Surrogate-model predictions

## diamond, N_C-Li_i complex
surrogate HSE06 results
binding energy of the pair in charge state 0: 3.65 eV

## wurtzite GaN in P63mc, C_N-Y_Ga pair
ML-predicted HSE06 results
binding energy of the +5 complex: 0.85 eV

## ferroelectric orthorhombic HfO2, Si_Hf-Mn_i pair
estimated HSE06 results
binding energy (positive if they attract) (Si_Hf(0) + Mn_i(+1) → Si_Hf–Mn_i(+1)): 1.4 eV

## diamond cubic Si in Fd-3m, Pd on the Si sublattice adjacent to the Co_i defect
ML-HSE06 results
binding energy evaluated at mid-gap: 0.68 eV

## wurtzite ZnO, interstitial Co atoms in the +3 charge state
ML-predicted HSE06 results
energy barrier for diffusion (excluding formation): 1.33 eV

## hafnon (HfSiO4), complex of Mo at a Si site and substitutional Si on the O sublattice
ML-estimated HSE06 results
charge-conserving binding energy for Mo_Si(+1) + Si_O(+4) → Mo_Si–Si_O(+5): 0.76 eV

## β-Ga2O3, extra Be atom between lattice sites paired with Li substituting for Ga at nearest-neighbour distance
ML-HSE06 results
stabilization energy of the pair in Li_Ga(-2) + Be_i(+2) → Li_Ga–Be_i(0): 2.89 eV

## m-ZrO2, Nb on Zr's site next to interstitial Li
estimated HSE06 results
binding energy (attraction positive) for Nb_Zr(+1) + Li_i(+1) → Nb_Zr–Li_i(+2): -0.05 eV

## 4H-SiC in P63mc, complex of substitutional Au on the Si sublattice and substitutional P on the Si sublattice
ML-estimated HSE06 results
binding energy (positive if they attract) (between neutral defects): 2.94 eV

## 2H-MoS2 in P63/mmc, La on the Mo site paired with a Mn_Mo substitution
surrogate HSE06 results
Fermi-level-dependent binding energy at the conduction band's bottom: -0.29 eV

## bulk 2H-WSe2, Be_W-Mo_W complex
ML-HSE06 results
remark: shallow levels aren't counted
transition level above valence band (-1/-2): 0.66 eV

## Al2O3, diffusing Ta interstitials in the +2 charge state, θ-phase
ML-HSE06 results
activation energy for migration: 1.52 eV